Rough figures, taken from calculations and perturbed at random

Within approximate HSE06 hybrid DFT, P on S's site next to a vacancy of Mo in 2H-MoS2 [P63/mmc] (remark: P_S–v_Mo(-1) can rearrange into a lower defect; P_S–v_Mo can rearrange into a lower defect) is found to have an Eb for P(S)′ + Va(Mo)^{×} -> (P(S)–Va(Mo))′ (> 0 is attractive) of 1.66 eV.
Within approximate HSE06 hybrid DFT, Li substituting for Ga next to P substituting for N in GaN (remark: Li_Ga–P_N(+4) can rearrange into a lower defect; Li_Ga–P_N(+4) has rearranged away from the named sites; Li_Ga–P_N can rearrange into a lower defect) is found to have an Eb for Li(Ga)^{•} + P(N)^{•} + 2 h⁺ -> (Li(Ga)–P(N))^{••••} (> 0 is attractive) of 4.36 eV.
F on O's site next to Zr on Al's site in alpha-Al2O3 [R-3c] was studied in approximate HSE06 hybrid DFT, where its Eb for neutral defects (> 0 is attractive) equals 1.86 eV.
Ga on Si's site next to interstitial F in 4H-SiC [P63mc] was studied in approximate HSE06 hybrid DFT, where its Eb for neutral defects (> 0 is attractive) equals 2.15 eV.
Within approximate HSE06 hybrid DFT, Ge substituting for Al next to S substituting for N in AlN is found to have an Eb for Ge(Al)′ + S(N)^{•} -> (Ge(Al)–S(N))^{×} (> 0 is attractive) of 1.53 eV.
Within approximate HSE06 hybrid DFT, B substituting for Si next to an interstitial H atom in zinc-blende Si0.5Ge0.5 [F-43m] (ordered alloy phase) (remark: B_Si–H_i(0) can rearrange into a lower defect; B_Si(-1) can rearrange into a lower defect) is found to have an Eb for EF at the CBM (> 0 is attractive) of -0.11 eV.
A substitutional Al dopant next to a substitutional P dopant in Si was studied in approximate HSE06 hybrid DFT, where its Eb for Al(Si)′ + P(Si)^{•} -> (Al(Si)–P(Si))^{×} (> 0 is attractive) equals 0.77 eV.
Sn substituting for Hf next to Y substituting for Hf in m-HfO2 was studied in approximate HSE06 hybrid DFT, where its Eb for neutral defects (> 0 is attractive) equals -0.03 eV.
Within approximate HSE06 hybrid DFT, Sr substituting for Zr next to Sr substituting for Zr in monoclinic ZrO2 [P2_1/c] (remark: the host may rearrange around Sr_Zr–Sr_Zr(-2); the host may rearrange around Sr_Zr(0)) is found to have an Eb for Sr(Zr)′′ + Sr(Zr)^{×} -> (Sr(Zr)–Sr(Zr))′′ (> 0 is attractive) of 0.99 eV.
Cl on Se's site next to Mo on W's site in 2H-WSe2 [P63/mmc] was studied in approximate HSE06 hybrid DFT, where its Eb for Cl(Se)^{•} + Mo(W)^{×} -> (Cl(Se)–Mo(W))^{•} (> 0 is attractive) equals 0.35 eV.
Within approximate HSE06 hybrid DFT, N on O's site next to interstitial H in hexagonal La2O3 [P-3m1] is found to have an Eb for N(O)′ + H(i)^{•} -> (N(O)–H(i))^{×} (> 0 is attractive) of 1.3 eV.
Within approximate HSE06 hybrid DFT, an As-on-Ga antisite next to Mg substituting for Ga in GaAs is found to have an Eb for neutral defects (> 0 is attractive) of 1.68 eV.
Within approximate HSE06 hybrid DFT, Sn on Ga's site next to interstitial H in β-Ga2O3 [C2/m] is found to have an Eb for neutral defects (> 0 is attractive) of 0.16 eV.
Within approximate HSE06 hybrid DFT, B on Si's site next to a vacancy of N in β-Si3N4 [P63/m] (remark: B_Si–v_N(-2) has rearranged away from the named sites) is found to have an Eb for B(Si)′ + Va(N)′ -> (B(Si)–Va(N))′′ (> 0 is attractive) of -0.8 eV.
Within approximate HSE06 hybrid DFT, Ga substituting for Sn next to Na substituting for Sn in α-SnO [P4/nmm] is found to have an Eb for neutral defects (> 0 is attractive) of 0.73 eV.
N substituting for P next to a P-on-In antisite in InP was studied in approximate HSE06 hybrid DFT, where its Eb for N(P)^{×} + P(In)^{×} -> (N(P)–P(In))^{×} (> 0 is attractive) equals 0.77 eV.
A substitutional S dopant next to a substitutional Sn dopant in diamond (C) was studied in approximate HSE06 hybrid DFT, where its Eb for S(C)^{•} + Sn(C)^{×} -> (S(C)–Sn(C))^{•} (> 0 is attractive) equals -1.03 eV.
Within approximate HSE06 hybrid DFT, Na substituting for Zn next to an interstitial Li atom in ZnO (remark: a level of Na_Zn may be missing) is found to have an Eb for neutral defects (> 0 is attractive) of 3.01 eV.
Within approximate HSE06 hybrid DFT, Hf substituting for Y next to Zr substituting for Y in cubic Y2O3 is found to have an Eb for EF at midgap (> 0 is attractive) of -0.32 eV.
Within approximate HSE06 hybrid DFT, Na on Cd's site next to Na on Cd's site in zinc-blende CdTe [F-43m] is found to have an Eb for Na(Cd)′ + Na(Cd)′ -> (Na(Cd)–Na(Cd))′′ (> 0 is attractive) of -0.07 eV.
B on Si's site next to Ge on Si's site in α-quartz SiO2 [P3221] was studied in approximate HSE06 hybrid DFT, where its Eb for EF at the VBM (> 0 is attractive) equals 0 eV.
Al on Zn's site next to Na on Zn's site in zinc-blende ZnS [F-43m] was studied in approximate HSE06 hybrid DFT, where its Eb for Al(Zn)^{•} + Na(Zn)′ -> (Al(Zn)–Na(Zn))^{×} (> 0 is attractive) equals 0.29 eV.
Within approximate HSE06 hybrid DFT, Al on Zn's site next to Al on Zn's site in ZnTe [F-43m] is found to have an Eb for Al(Zn)^{•} + Al(Zn)^{•} -> (Al(Zn)–Al(Zn))^{••} (> 0 is attractive) of -0.29 eV.
Within approximate HSE06 hybrid DFT, Y substituting for Ca next to a vacant Ca site in cubic CaF2 is found to have an Eb for Y(Ca)^{•} + Va(Ca)′′ -> (Y(Ca)–Va(Ca))′ (> 0 is attractive) of 1.18 eV.
Ga substituting for Mg next to a vacant Mg site in MgO was studied in approximate HSE06 hybrid DFT, where its Eb for Ga(Mg)^{•} + Va(Mg)′ -> (Ga(Mg)–Va(Mg))^{×} (> 0 is attractive) equals 0.72 eV.
Within approximate HSE06 hybrid DFT, Al on Si's site next to La on Zr's site in ZrSiO4 [I41/amd] is found to have an Eb for neutral defects (> 0 is attractive) of -0.16 eV.
Within approximate HSE06 hybrid DFT, Be on B's site next to C on B's site in BN [F-43m] is found to have an Eb for neutral defects (> 0 is attractive) of 5.84 eV.
Within approximate HSE06 hybrid DFT, Y substituting for Zr next to Y substituting for Zr in ordered Hf0.5Zr0.5O2 [Pc] (ordered alloy phase) is found to have an Eb for EF at midgap (> 0 is attractive) of -0.13 eV.
Within approximate HSE06 hybrid DFT, a N-on-O antisite next to a N-on-O antisite in sinoite (Si2N2O) is found to have an Eb for N(O)^{•} + N(O)^{•} -> (N(O)–N(O))^{••} (> 0 is attractive) of 2.34 eV.